Machine-learning estimates for possibly hypothetical materials

Formula	Symmetry	Functional	Result
Hf3TiGa2O8	Pc	ML-r2SCAN meta-GGA	bare plasma frequency ω_pl 1.6 eV
TaS2Si2	I4/mmm	ML-r2SCAN, quasi-harmonic to first order	direction-averaged linear expansion coefficient α_L(300 K) computed with the r2SCAN functional 9 10⁻⁶/K